Estimates for ideal, clean interfaces

Formula, Theory, Remark, Work of separation [J/m²]
BaSnO3(100) on a ThCu2P2(0001) substrate, ML-r²SCAN+rVV10, -, 1
W5Si3(100) on a ScPt(110) substrate, ML-r²SCAN+rVV10, -, 2.39
Pm-3m MgPd(110) on I4/mmm Y2BiO2(103), ML-r²SCAN+rVV10, -, 1.46
NbB(010) on a rhombohedral Ga2O3(10-11) substrate, ML-r²SCAN+rVV10, this method failed a lab check: work of separation, 3.07